Machine-learning estimates, not calculations

With ML-predicted r²SCAN+rVV10, we obtain for SrPd2(111) covered by NbSb2(10-1) a work per unit area to separate the interface into two free surfaces of 1.83 J/m2.
With ML-predicted r²SCAN+rVV10, we obtain for SnO2(100) covered by V3Si(110) (remark: this method failed a lab check: work of separation) a work per unit area to separate the interface into two free surfaces of 4.74 J/m2.
Calculations on LaYO3(100) covered by Bi2O2Se(103) with ML-predicted r²SCAN+rVV10 yield a work per unit area to separate the interface into two free surfaces of 1.16 J/m2.
Calculations on P63/mmc Re(0001) on Fd-3m Ge(100) with ML-predicted r²SCAN+rVV10 (remark: this method failed a lab check: work of separation) yield a work per unit area to separate the interface into two free surfaces of 2.86 J/m2.